These calculated values have been blurred a little, so none is exact

We ran approximate HSE06 on Sn substituting for Ga paired with substitutional Zn on the Ga sublattice in monoclinic Ga2O3 and found that its transition level above valence band (+1/0) is 0.37 eV.
We ran approximate HSE06 on a single N interstitial with the Si-on-Hf substitution as its nearest neighbour in baddeleyite-type HfO2 and found that its transition level above valence band (+5/+3) is 0.26 eV.
When phosphorus in place of one silicon atom next to the silicon vacancy in diamond cubic Si is calculated with approximate HSE06, the thermodynamic charge transition level (+1/0) from the valence band is -0.14 eV.
We ran approximate HSE06 on N on As's site next to Sn on Ga's site in ZB GaAs and found that its ε(+1/0) above the valence band maximum is 0.97 eV.
When a complex of oxygen in place of one nitrogen atom and zirconium replacing an aluminum atom in wurtzite AlN (space group P63mc) is calculated with approximate HSE06, the thermodynamic charge transition level (+2/+1) from the valence band is 3.36 eV.
When interstitial H with C occupying one O site as its nearest neighbour in corundum (Al2O3) is calculated with approximate HSE06 (remark: C_O–H_i(+7) may not be converged; C_O–H_i(+5) may not be converged; the host may rearrange around C_O–H_i(+5)), the location of ε(+7/+5) above the valence band edge is 0.8 eV.
We ran approximate HSE06 on B in place of one Ga atom next to Fe in place of one Ga atom in wurtzite GaN (space group P63mc) and found that its thermodynamic +1/0 level above the valence band is 0.54 eV.